Rough figures, taken from calculations and perturbed at random

Compound & Space group & System & Method & Remark & Result \\
\hline
β-Ga2O3 & C2/m & Mg on Ga's site next to Zn on Ga's site & approximate HSE06 hybrid DFT & the host may rearrange around Mg_Ga–Zn_Ga(+1) & binding energy (positive if they attract) (Mg_Ga(0) + Zn_Ga(+1) → Mg_Ga–Zn_Ga(+1)) 0.44 eV \\
monoclinic ZrO2 & P21/c & calcium–hafnium complex (CaZr–HfZr) & approximate HSE06 hybrid DFT & the host may rearrange around Ca_Zr–Hf_Zr(0); the host may rearrange around Ca_Zr(0) & binding energy (positive if they attract) (Ca_Zr(0) + Hf_Zr(0) → Ca_Zr–Hf_Zr(0)) -0.41 eV \\
monoclinic HfO2 & P21/c & Zr on Hf's site next to interstitial Cu & approximate HSE06 hybrid DFT & - & binding energy (positive if they attract) (Zr_Hf(0) + Cu_i(+2) → Zr_Hf–Cu_i(+2)) 0.01 eV \\
Si & - & boron–antimony complex (BSi–SbSi) & approximate HSE06 hybrid DFT & - & binding energy (positive if they attract) (Fermi level at the conduction band's bottom) 0.48 eV \\
zircon-type HfSiO4 & - & fluorine–nitrogen complex (FO–NO) & approximate HSE06 hybrid DFT & - & binding energy (positive if they attract) (between neutral defects) 4.15 eV \\
Ge & - & sulfur–vacancy pair (SGe–VGe) & approximate HSE06 hybrid DFT & - & binding energy (positive if they attract) (S_Ge(+2) + v_Ge(-1) → S_Ge–v_Ge(+1)) 1.75 eV \\
theta-Al2O3 & - & gallium–magnesium complex (GaAl–MgAl) & approximate HSE06 hybrid DFT & - & binding energy (positive if they attract) (Fermi level at the conduction band's bottom) -0.14 eV \\
GaN & - & aluminum–iron complex (AlGa–FeGa) & approximate HSE06 hybrid DFT & - & binding energy (positive if they attract) (Al_Ga(0) + Fe_Ga(-1) → Al_Ga–Fe_Ga(-1)) 0.25 eV \\
4H-SiC & - & boron–scandium complex (BSi–ScSi) & approximate HSE06 hybrid DFT & - & binding energy (positive if they attract) (Fermi level at the valence band's top) 1.13 eV \\
InGaZnO4 & P2/m & Mg on Zn's site next to Sn on In's site, an ordered alloy & approximate HSE06 hybrid DFT & - & binding energy (positive if they attract) (Mg_Zn(0) + Sn_In(+1) → Mg_Zn–Sn_In(+1)) -0.25 eV \\
beta-Si3N4 & - & carbon–hydrogen complex (C_Si–H_i) & approximate HSE06 hybrid DFT & - & binding energy (positive if they attract) (Fermi level at mid-gap) 1.22 eV \\
alpha-quartz SiO2 & P3221 & Mg on Si's site next to interstitial Na & approximate HSE06 hybrid DFT & the host may rearrange around Mg_Si–Na_i(+1); the host may rearrange around Mg_Si(0) & binding energy (positive if they attract) (Mg_Si(0) + Na_i(+1) → Mg_Si–Na_i(+1)) 1.53 eV \\
AlN & - & magnesium–vacancy complex (MgAl–VAl) & approximate HSE06 hybrid DFT & Mg_Al–v_Al can rearrange into a lower defect; v_Al can rearrange into a lower defect & binding energy (positive if they attract) (Mg_Al(-1) + v_Al(-2) → Mg_Al–v_Al(-3)) -0.7 eV \\
α-quartz GeO2 & P3121 & F on O's site next to a vacancy of Ge & approximate HSE06 hybrid DFT & F_O–v_Ge can rearrange into a lower defect; v_Ge can rearrange into a lower defect & binding energy (positive if they attract) (F_O(+1) + v_Ge(-1) → F_O–v_Ge(0)) 3.29 eV \\
zinc-blende GaAs & F-43m & Sn on Ga's site next to a vacancy of As & approximate HSE06 hybrid DFT & Sn_Ga–v_As can rearrange into a lower defect; v_As can rearrange into a lower defect & binding energy (positive if they attract) (between neutral defects) 1.84 eV \\
CuAu-type InGaAs2 & - & silicon–hydrogen complex (Si_In–H_i), atomically ordered alloy & approximate HSE06 hybrid DFT & - & binding energy (positive if they attract) (between neutral defects) 0.51 eV \\
C & Fd-3m & Mg on C's site next to N on C's site & approximate HSE06 hybrid DFT & - & binding energy (positive if they attract) (Mg_C(-2) + N_C(+1) → Mg_C–N_C(-1)) 4.27 eV \\